| crystal | symmetry | case | theory | remark | result |
|---|---|---|---|---|---|
| AgZn3GaS5 | P1, No. 1 | strontium at the silver position, Δμ at the growth limit of lowest defect ΔHf | ML-r2SCAN with HSE06 band edges | further charges may be stable | formation energy with Fermi level in mid gap 1.54 eV |
| Pr2NiPtO6 | P21/c, No. 14 | platinum on the praseodymium site, Δμ at the growth limit of lowest defect ΔHf | ML-r2SCAN with HSE06 band edges | further charges may be stable | formation energy with Fermi level in mid gap 2.53 eV |
| Cd2ZnSe3 | Imm2, No. 44 | selenium on the zinc site, Δμ at the growth limit of lowest defect ΔHf | ML-r2SCAN+rVV10 with HSE06 band edges | further charges may be stable | formation energy with Fermi level in mid gap 1.57 eV |
| Cs2PbO2 | P-1, No. 2 | cobalt at the lead position | an ML model of the study of a defect (r2SCAN+rVV10, against HSE06's band edges, with one trapped carrier's self-interaction removed) | further charges may be stable | defect's formation energy in mid-gap, under the growth that favours it 0.94 eV |
| Ba2Bi2S5 | P-3m1, No. 164 | bismuth on the barium site, Δμ at the growth limit of lowest defect ΔHf | ML-r2SCAN+rVV10 with HSE06 band edges | further charges may be stable | formation energy with Fermi level in mid gap -0.25 eV |
| Ba5Sb2O2 | Ima2, No. 46 | aluminum at the oxygen position | an ML model of the study of a defect (r2SCAN+rVV10, against HSE06's band edges, with one trapped carrier's self-interaction removed) | further charges may be stable | defect's formation energy in mid-gap, under the growth that favours it 3.09 eV |
| BaSr2GaO4F | I4/mcm, No. 140 | hydrogen interstitial, Δμ at the growth limit of lowest defect ΔHf | ML-r2SCAN with HSE06 band edges | further charges may be stable | formation energy with Fermi level in mid gap 1.05 eV |
| ordered AgGaSe1.5S0.5 | C2, No. 5 | arsenic at the selenium position | an ML model of the study of a defect (r2SCAN, against HSE06's band edges) | further charges may be stable | defect's formation energy in mid-gap, under the growth that favours it 0.86 eV |
| KMgZrF7 | P21/c, No. 14 | zirconium vacancy, Δμ at the growth limit of lowest defect ΔHf | ML-r2SCAN with HSE06 band edges | further charges may be stable | formation energy with Fermi level in mid gap 2.51 eV |
| CdCaSe2 | Pna21, No. 33 | indium at the calcium position, Δμ at the growth limit of lowest defect ΔHf | ML-r2SCAN with HSE06 band edges | further charges may be stable | formation energy with Fermi level in mid gap -0.01 eV |
| Cu2HfTe2Se | C2/m, No. 12 | vanadium at the selenium position, Δμ at the growth limit of lowest defect ΔHf | ML-r2SCAN with HSE06 band edges | further charges may be stable | formation energy with Fermi level in mid gap 2.32 eV |
| ZnIn2SnO6 | R3, No. 146 | magnesium at the indium position | an ML model of the study of a defect (r2SCAN, against HSE06's band edges) | further charges may be stable | defect's formation energy in mid-gap, under the growth that favours it 1.41 eV |